# Machine-learning estimates for materials that may not exist

compound & theory & remark & Young's modulus [GPa] \\
\hline
amorphous Hf–Al–Zr–Mg–O (19.5 at.% Hf, 9 at.% Al, 4 at.% Zr, 3.6 at.% Mg and 64 at.% O) & ML-r2SCAN+rVV10 & a learned potential made the glass & 149 \\
amorphous Y–Nb–O (21.1 at.% Y, 13.5 at.% Nb and 65.4 at.% O) & ML-r2SCAN+rVV10 & a learned potential made the glass & 104 \\
amorphous Hf–Zr–Al–Mg–O (24.8 at.% Hf, 4.8 at.% Zr, 3.1 at.% Al, 1.7 at.% Mg and 65.6 at.% O) & ML-r2SCAN+rVV10 & a learned potential made the glass & 149 \\
amorphous NiIrSi (atomic ratio Ni:Ir:Si = 62:29:9) & ML-DFT (r2SCAN) & a learned potential made the glass; the modulus is about 15% above a fully relaxed glass's & 144 \\
amorphous Ge29Sb19S52 & ML-r2SCAN+rVV10 & a learned potential made the glass & 26.1 \\
amorphous Nb–Si–O–N (18 at.% Nb, 17.2 at.% Si, 35.6 at.% O and 29.2 at.% N) & ML-r2SCAN+rVV10 & a learned potential made the glass & 127 \\
amorphous GeSeS (atomic ratio Ge:Se:S = 12:59:29) & ML-r2SCAN+rVV10 & a learned potential made the glass & 11.3 \\
amorphous Zn–In–Mg–Ga–O (19.7 at.% Zn, 19.2 at.% In, 4 at.% Mg, 1.8 at.% Ga and 55.3 at.% O) & ML-r2SCAN+rVV10 & a learned potential made the glass & 103 \\
amorphous Si37B36Co27 oxide & ML-r2SCAN+rVV10 & a learned potential made the glass & 48.9 \\
amorphous Zn–Al–O (31.5 at.% Zn, 14.8 at.% Al and 53.7 at.% O) & ML-r2SCAN+rVV10 & a learned potential made the glass & 99 \\
amorphous AlCoNH (atomic ratio Al:Co:N:H = 75:7:14:4, 2.771 g/cm3) & ML-r2SCAN+rVV10 & a learned potential made the glass & 165 \\
amorphous Hf–B–Al–Si–O–N (24.4 at.% Hf, 8.5 at.% B, 5.3 at.% Al, 2.4 at.% Si, 29.7 at.% O and 29.7 at.% N) & ML-r2SCAN+rVV10 & a learned potential made the glass & 152 \\
amorphous In–Sn–Zn–O (27.9 at.% In, 6.4 at.% Sn, 5.6 at.% Zn and 60.2 at.% O) & ML-r2SCAN+rVV10 & a learned potential made the glass & 110 \\
amorphous Al–Hf–Zr–O (19 at.% Al, 10.9 at.% Hf, 6.6 at.% Zr and 63.5 at.% O) & ML-r2SCAN+rVV10 & a learned potential made the glass & 150 \\
amorphous Si63La22Hf15 oxide & ML-r2SCAN+rVV10 & a learned potential made the glass & 75 \\
amorphous La–Zr–Hf–Ta–O (19.6 at.% La, 7.6 at.% Zr, 7.3 at.% Hf, 1.8 at.% Ta and 63.7 at.% O) & ML-r2SCAN+rVV10 & a learned potential made the glass & 100 \\